* La4Zr2In2Te11S2 (I-42m, no. 121), neutral In vacancy (VIn), at the In-rich extreme: ML-r2SCAN+rVV10 change of net moment 0.9 μB
* PdTe6O13 (R-3, no. 148): ML-r2SCAN+U and HSE06 ionic permittivity 19
* Mg4Si3S12 (P21/c, no. 14): ML-r2SCAN shifted to the HSE06 gap Abbe number 21
* Y6Ge3TeSe2 (C2/m, no. 12): ML-r2SCAN+rVV10 universal anisotropy index 0.8
* Ba2Cu2GeS4 (P2/c, no. 13): ML-r²SCAN zero point energy 28 meV/atom
* Ba2Pt3Zn (Pmma, no. 51): ML-r²SCAN states at Fermi level 0.29 per eV per atom
* Na4ZnSi2Te6 (C2): ML-r2SCAN+rVV10 shifted to the HSE06 gap refractive index at long wavelengths 2.5
* BaCaMgSbAs (Cmc21, no. 36): ML-r2SCAN+rVV10 and r2SCAN highest polar longitudinal frequency 290 cm-1
* RbAl2SbO6 (R-3m): ML-r²SCAN cohesive energy 5.2 eV/atom
* LiScPb2O6 (R3, no. 146): ML-r2SCAN+U shifted to the HSE06 gap efficiency of an ideal solar cell 0.5 μm thick by direct absorption 7 %
* PtRh2Se4 (I4mm), (100) surface: ML-r²SCAN tensile surface stress averaged over directions 0.6 N/m
* CsSbP2S6 (P21): ML-r²SCAN predicted least direct gap with spin-orbit coupling 2.6 eV
* ordered Ba3Sb1.5P0.5 (P21/c, no. 14): ML-r2SCAN+rVV10 shifted to the HSE06 gap efficiency of an ideal solar cell 0.5 μm thick by direct absorption 28 %
* Ni(AlF4)F (C2/c, no. 15): ML-r2SCAN+U elastic constant (C12) 43 GPa
* orthorhombic GeAsSe(001)/rhombohedral Ba2NF(10-14) junction: ML-r2SCAN+rVV10 interface dipole 2.2 eV
* Fe2O(NO3)4 (C2, no. 5): ML-r²SCAN magnetisation 0.00 T